amorphous SiO2/HfO2 with a mixed-oxide dipole layer (50% Sm, 50% Th)
functional: ML-r2SCAN
remark: a learned potential made the glass; this method failed a lab check; the HfO2 is largely crystalline
Vth change: -0.426 V

TmSm3Ba2Se8 (P21/m, monoclinic)
functional: ML-r2SCAN
effective mass of holes: 0.76 m₀

Pt7Sc4Ge6 (Im-3m, cubic), neutral Sc vacancy, Sc-rich
functional: ML-r2SCAN
defect formation enthalpy ΔHf: 3.09 eV

Pt13Cu3 (P4/mmm, tetragonal)
functional: ML-r2SCAN, from the Fermi surface
average plasma frequency: 5.88 eV

film of Nb3Ge on CdS (10-10)
functional: ML-r2SCAN with HSE06 band edges
remark: this method failed a lab check
barrier height ΦBn: 0.21 eV

CuTe (P212121, orthorhombic)
functional: ML-r2SCAN
electronic dielectric constant: 19.4

V7Na8MnGa2Ba2O32 (P1, triclinic)
functional: ML-r2SCAN+U
rigidity modulus: 24.6 GPa

In2Ca3Si3 (Cmcm, orthorhombic)
functional: ML-HSE06
predicted energy band gap: 0.00 eV

Nb7Te6 (P-1), (110) surface
functional: ML-RPBE
DFT (RPBE) adsorption energy for O*: -0.85 eV

Nd4N2Br3 (P-3m1, trigonal)
functional: ML-vdW-DF3-opt2
ΔEf: -1.72 eV/atom

Cu3Al (100) (Pmmn)/RbLaO2 (10-14) (R-3m) interface, coincidence cell 2
functional: ML-r2SCAN+rVV10 with HSE06 band edges
remark: this method failed a lab check
barrier height ΦBn: 2.11 eV

Bi2Se3 monolayer supported on Au (111)
functional: ML-r2SCAN+rVV10
Wad (unrelaxed): 0.64 J/m^2